Within ML-r2SCAN meta-GGA, Nb$_3$Sn/GaN (0001) is found to have an interface energy of 0.60 J/m².
PtBi on Ga2AsP(001) was studied in ML-r2SCAN meta-GGA, where its interface energy equals 0.64 J/m².